Machine-learning estimates, not calculations

Task: estimate the ML-estimated r²SCAN+rVV10 result for PaAs (100) (Fm3̄m) on top of HoRh (111) (Pm3̄m).
Answer: work per unit area to separate the interface into two free surfaces 3.01 J/m^2

Task: estimate the ML-estimated r²SCAN+rVV10 result for ZrB₁₂ (100) (Fm3̄m) on top of NbSb₂ (201̄) (C2/m).
Answer: work per unit area to separate the interface into two free surfaces 1.86 J/m^2

Q: What does ML-estimated r²SCAN+rVV10 give for NbAu₂ (112̄0) (P6/mmm) on top of ScTe (101̄0) (P6₃/mmc)?
A: The work per unit area to separate the interface into two free surfaces is 1.36 J/m^2.

Q: What does ML-estimated r²SCAN+rVV10 give for P-6m2 ZrTe(10-11) on Fm-3m CeO2(111) (remark: this method failed a lab check: work of separation)?
A: The work per unit area to separate the interface into two free surfaces is 2.31 J/m^2.

Q: What does ML-estimated r²SCAN+rVV10 give for HfRu (100) (Pm3̄m) on top of TaON (100) (P2₁/c) (remark: this method failed a lab check: work of separation)?
A: The work per unit area to separate the interface into two free surfaces is 3.55 J/m^2.

Q: What does ML-estimated r²SCAN+rVV10 give for ScSe (100) (Fm3̄m) on top of ErSb (100) (Fm3̄m)?
A: The work per unit area to separate the interface into two free surfaces is 0.82 J/m^2.

Q: What does ML-estimated r²SCAN+rVV10 give for ZnAs (010) (Pbca) on top of NaMgF₃ (001) (Pnma)?
A: The work per unit area to separate the interface into two free surfaces is 0.47 J/m^2.

Task: estimate the ML-estimated r²SCAN+rVV10 result for P63/mmc Er(0001) on P42/mnm FeGa3(101) (remark: this method failed a lab check: work of separation).
Answer: work per unit area to separate the interface into two free surfaces 3.19 J/m^2

Task: estimate the ML-estimated r²SCAN+rVV10 result for I4/mmm NbGa3(001) on P-3m1 Sm2O2Se(01-11) (remark: this method failed a lab check: work of separation).
Answer: work per unit area to separate the interface into two free surfaces 1.34 J/m^2

Q: What does ML-estimated r²SCAN+rVV10 give for Pmmn TaNi3(001) on I4/mmm Sr4P2O(101) (remark: this method failed a lab check: work of separation)?
A: The work per unit area to separate the interface into two free surfaces is 2.05 J/m^2.

Task: estimate the ML-estimated r²SCAN+rVV10 result for TiTc (100) (Pm3̄m) on top of TaTe₄ (100) (P4/mcc).
Answer: work per unit area to separate the interface into two free surfaces 2.46 J/m^2

Q: What does ML-estimated r²SCAN+rVV10 give for P63/mcm Ti5Si3(0001) on Fm-3m Rh2P(111)?
A: The work per unit area to separate the interface into two free surfaces is 3.8 J/m^2.

Q: What does ML-estimated r²SCAN+rVV10 give for R-3c Ni3C(10-14) on Im-3m V(100)?
A: The work per unit area to separate the interface into two free surfaces is 5.95 J/m^2.

Q: What does ML-estimated r²SCAN+rVV10 give for Co₂MnGe (111) (Fm3̄m) on top of In (001) (I4/mmm)?
A: The work per unit area to separate the interface into two free surfaces is 2.95 J/m^2.

Q: What does ML-estimated r²SCAN+rVV10 give for Ti₅Se₄ (110) (I4/m) on top of TaAs₂ (201̄) (C2/m)?
A: The work per unit area to separate the interface into two free surfaces is 1.68 J/m^2.

Task: estimate the ML-estimated r²SCAN+rVV10 result for TiW (111) (Fd3̄m) [bcc (111)] on top of V₆C₅ (0001) (P3₁12).
Answer: work per unit area to separate the interface into two free surfaces 5.11 J/m^2

Q: What does ML-estimated r²SCAN+rVV10 give for Be (101̄1) (P6₃/mmc) on top of Li₂Se (111) (Fm3̄m) (remark: this method failed a lab check: work of separation)?
A: The work per unit area to separate the interface into two free surfaces is 0.46 J/m^2.

Task: estimate the ML-estimated r²SCAN+rVV10 result for CuAu (001) (P4/mmm) on top of RbHoS₂ (101̄4) (R3̄m) (remark: this method failed a lab check: work of separation).
Answer: work per unit area to separate the interface into two free surfaces 1.34 J/m^2

Task: estimate the ML-estimated r²SCAN+rVV10 result for Fm-3m NaH(100) on C2/c BiVO4(010).
Answer: work per unit area to separate the interface into two free surfaces 0.64 J/m^2

Task: estimate the ML-estimated r²SCAN+rVV10 result for Co₂B (101) (I4/mcm) on top of FeAl₆ (001) (Cmcm).
Answer: work per unit area to separate the interface into two free surfaces 4.22 J/m^2

Q: What does ML-estimated r²SCAN+rVV10 give for SrTiO₃ (100) (Pm3̄m) on top of BaHCl (001) (P4/nmm)?
A: The work per unit area to separate the interface into two free surfaces is 0.44 J/m^2.

Task: estimate the ML-estimated r²SCAN+rVV10 result for P-43m Cu3VS4(110) on P2/c YTaO4(010).
Answer: work per unit area to separate the interface into two free surfaces 0.55 J/m^2

Q: What does ML-estimated r²SCAN+rVV10 give for Ti₂InN (0001) (P6₃/mmc) on top of MoTe₂ (0001) (P6₃/mmc) (remark: this method failed a lab check: work of separation)?
A: The work per unit area to separate the interface into two free surfaces is 1.94 J/m^2.

Q: What does ML-estimated r²SCAN+rVV10 give for SrS₂ (001) (I4/mcm) on top of Cs₂HgO₂ (001) (I4/mmm)?
A: The work per unit area to separate the interface into two free surfaces is 0.28 J/m^2.

Task: estimate the ML-estimated r²SCAN+rVV10 result for Pm-3m HfRu(110) on Pmn21 AgCd2GaS4(100) (remark: this method failed a lab check: work of separation).
Answer: work per unit area to separate the interface into two free surfaces 2.46 J/m^2

Task: estimate the ML-estimated r²SCAN+rVV10 result for PtTe₂ (0001) (P3̄m1) on top of Nb (110) (Im3̄m).
Answer: work per unit area to separate the interface into two free surfaces 2.07 J/m^2

Q: What does ML-estimated r²SCAN+rVV10 give for SiO₂ (001) (I4̄2d) on top of ThO₂ (111) (Fm3̄m)?
A: The work per unit area to separate the interface into two free surfaces is 2.26 J/m^2.

Task: estimate the ML-estimated r²SCAN+rVV10 result for ZrAl₃ (001) (I4/mmm) on top of AgGaS₂ (101) (I4̄2d) (remark: this method failed a lab check: work of separation).
Answer: work per unit area to separate the interface into two free surfaces 1.74 J/m^2

Task: estimate the ML-estimated r²SCAN+rVV10 result for ThS₂ (011) (Pnma) on top of BaSe (100) (Fm3̄m).
Answer: work per unit area to separate the interface into two free surfaces 0.54 J/m^2

Q: What does ML-estimated r²SCAN+rVV10 give for Zn (0001) (P6₃/mmc) on top of PbO (100) (Pbcm) (remark: this method failed a lab check: work of separation)?
A: The work per unit area to separate the interface into two free surfaces is 0.41 J/m^2.

Task: estimate the ML-estimated r²SCAN+rVV10 result for ThTe (110) (Pm3̄m) on top of SrNbO₃ (010) (Pnma).
Answer: work per unit area to separate the interface into two free surfaces 1.86 J/m^2

Q: What does ML-estimated r²SCAN+rVV10 give for LiPd (101̄0) (P6̄m2) on top of KF (100) (Fm3̄m) (remark: this method failed a lab check: work of separation)?
A: The work per unit area to separate the interface into two free surfaces is 0.42 J/m^2.